compound & symmetry & system & functional & remark & result \\
\hline
TiVAl6 & P-6m2 & - & ML-r²SCAN & - & plasma frequency 2.77 eV \\
Cu2CdSiTe2Se2 & Fmm2 & N on Se's site & ML-r2SCAN+rVV10 with HSE06 band edges & further charges may be stable & transition level above valence band (0/-1) 0.04 eV \\
melt-quenched amorphous Ga$_{2}$O$_{3}$–SnO$_{2}$–Bi$_{2}$O$_{3}$ (26.3 mol% Ga$_{2}$O$_{3}$, 49.6 mol% SnO$_{2}$, 24.1 mol% Bi$_{2}$O$_{3}$) & - & - & ML-r2SCAN+rVV10 & a learned potential made the glass & formation energy -1.74 eV/atom \\
nickel germanide Ni$_{3}$Ge & #194 & - & ML-r²SCAN & without LO-TO splitting & top optical phonon 288 cm-1 \\
I-42d MgGeAs2(110) on Pa-3 PtAs2(100) & - & - & ML-r2SCAN+rVV10 with HSE06 band edges & - & valence offset (film less substrate) -0.30 eV \\
SnZr in contact with a-Al$_{2}$O$_{3}$ & - & - & ML-r²SCAN & a learned potential made the glass; this method failed a lab check & effective work function 3.98 eV \\
bilayer As2S3 & - & - & ML-r2SCAN+rVV10 & this method failed a lab check & work of separation 0.261 J/m² \\
Pb2Zn2ClF7 & P21/m & (100) surface & ML-r²SCAN & - & ionization energy 7.35 eV \\
As3Te4 & R-3m & (10-17) surface & an ML model of the study of adsorption in HSE06+D4 (starting from r2SCAN+rVV10's structures) & - & adsorption energy of O by HSE06+D4 1.20 eV \\
SiO$_{2}$(001) (I$\bar{4}$2d)/trigonal MgAl$_{2}$C$_{2}$(0001) & - & - & ML-r2SCAN+rVV10 with HSE06 band edges & - & valence offset (film less substrate) -4.54 eV \\
In0.875Al0.125P/Cd0.8125Mg0.1875Se on ZnTe(001) & - & - & ML-HSE06 + SOC & this method failed a lab check & electron barrier from the first layer into the second -0.18 eV \\
Ge$_{3}$N$_{4}$ & #159 & - & ML-r²SCAN & - & electronic permittivity by r2SCAN 4.78 \\
CaHg3Te3PbS11 & R3c & - & ML-r2SCAN and r2SCAN+rVV10 & - & static permittivity 21.8 \\
GaAsSb (25% Sb)/AlAs heterostructure (substrate: GaSb(001)) & - & - & ML-HSE06 + SOC & this method failed a lab check & electron barrier from the first layer into the second 0.49 eV \\
amorphous Mo71Pb29 oxynitride with 18% N & - & - & ML-r2SCAN+rVV10 & a learned potential made the glass & density 6.11 g/cm³ \\
melt-quenched amorphous Al$_{0.83}$Y$_{0.17}$O$_{0.57}$N$_{0.62}$ & - & - & ML-r2SCAN+rVV10 & a learned potential made the glass & Young's modulus 173 GPa \\